These calculated values have been blurred a little, so none is exact

We ran approximate r2SCAN on the Ti_In–V_In complex with charge -2 in zinc-blende InP and found that its hopping barrier for long-range diffusion (in all three dimensions) is 1.53 eV.